Estimates, from a fitted model

Columns: ML-estimated elastic constant C12 [gigapascals]; ML-estimated Vickers hardness H_V [GPa]; ML-estimated fusion temperature [kelvin]; ML-estimated Debye temperature [kelvins]
Ti$_{1.4}$Ni$_{0.6}$ 106 6.5 1376 366